Machine-learning estimates, not calculations

crystal & functional & remark & work of separation [J/m²] \\
\hline
CoSi(100) [P2_13] with a LaCd(100) [Pm-3m] overlayer & estimated r2SCAN+rVV10 & - & 3.07 \\
K2PtS2(001) [Immm] with a HfZrO4(001) [P-1] [baddeleyite (001)] overlayer & estimated r2SCAN+rVV10 & - & 0.5 \\
Fm-3m SnTe(110) on Pnma YScO3(100) & estimated r2SCAN+rVV10 & - & 0.66 \\
Im-3m Nb(100) on I4/m Ga2Te5(101) & estimated r2SCAN+rVV10 & this method failed a lab check: work of separation & 3.16 \\
Os(0001) on Zr-ended CaZrO3(010) (orthorhombic perovskite structure) & estimated r2SCAN+rVV10 & this method failed a lab check: a work of adhesion's change between two substrates & 1.76 \\
WSi2(001) [I4/mmm] with a Zr5Te4(100) [I4/m] overlayer & estimated r2SCAN+rVV10 & - & 1.14 \\
P-31m CdAs2O6(10-10) on Fm-3m KI(110) & estimated r2SCAN+rVV10 & - & 0.49 \\
Ga2O3(0001) [R-3c] with a Ti2GaN(0001) [P6_3/mmc] overlayer & estimated r2SCAN+rVV10 & this method failed a lab check: work of separation & 3.38 \\
Pm-3m VIr3(100) on Fm-3m KF(100) & estimated r2SCAN+rVV10 & this method failed a lab check: work of separation & 0.61 \\
Pm-3m Fe4N(100) on P63/mmc NiSb(10-10) & estimated r2SCAN+rVV10 & - & 2.84 \\
I-4 Ni3P(110) on P63/mmc Re(0001) & estimated r2SCAN+rVV10 & - & 3.81 \\
PbO(100) [Pbcm] with a Ti3AlN(100) [Pm-3m] overlayer & estimated r2SCAN+rVV10 & this method failed a lab check: work of separation & 0.72 \\
LaBi(100) [Fm-3m] with a TiIr3(111) [Pm-3m] overlayer & estimated r2SCAN+rVV10 & - & 2.52 \\
Pt3Ge(211) [I4/mcm] with a C(0001) [P6_3/mmc] overlayer & estimated r2SCAN+rVV10 & - & 0.46 \\
MgV2O6(001) [C2/m] with a BAs(110) [F-43m] overlayer & estimated r2SCAN+rVV10 & - & 1.31 \\
Pnnm Zr2Se(110) on P42/nmc HfO2(100) & estimated r2SCAN+rVV10 & this method failed a lab check: work of separation & 2.42 \\